| Crystal | Space group | Case | Theory | Remark | Result |
|---|---|---|---|---|---|
| Be3Ta electrode on amorphous ZrO2, with 7 interfacial O atoms per nm² | - | - | ML-DFT (r2SCAN) | a learned potential made the glass; this method failed a lab check | effective work function 3.8 eV |
| Cu(111)–GaPO4(01−12) interface | - | - | ML-r2SCAN+rVV10 | this method failed a lab check | work of separation 0.9 J/m² |
| Lu8W8Br7O32F | P2/c, No. 13 | - | ML-DFT (r2SCAN) | - | estimated band gap 2.7 eV |
| RbCu2AuS8 | R3, No. 146 | - | ML-r2SCAN+rVV10 | - | mean electron effective mass 1.2 electron masses |
| GaAsSb (37.5% Sb)/In0.8125Al0.1875As0.0625P0.9375 heterojunction (substrate: In0.375Al0.625As(001)) | - | - | ML-HSE06 + SOC | this method failed a lab check | electron barrier from the first layer into the second 0.1 eV |
| Sr2Hf3O8 | C2/m | (100) surface, from the bulk band edges | ML-hybrid DFT (HSE06) | - | ionization potential 4.3 eV |
| K4Ca4Be6SnTeSe12 | P-1, No. 2 | - | ML-DFT (r2SCAN) | - | electronic permittivity by r2SCAN 5.1 |
| V5Si | P-62m | - | ML-DFT (r2SCAN) | - | plasma frequency 3.2 eV |
| Ir17Ge9 | Amm2, No. 38 | neutral missing iridium atom, under iridium-rich conditions | ML-DFT (r2SCAN) | - | formation energy -0.3 eV |
| SnP3/α-Ga2O3(0001) contact | - | - | ML-DFT (r2SCAN) | - | interface energy 0.9 J/m² |
| Sc4NiPd2Zn | R-3m, No. 166 | - | ML-DFT (r2SCAN) | - | plasma frequency 5.0 eV |
| amorphous Mo59H41 at 1.718 g/cm³ | - | - | ML-r2SCAN+rVV10 | a learned potential made the glass | Young's modulus 145 GPa |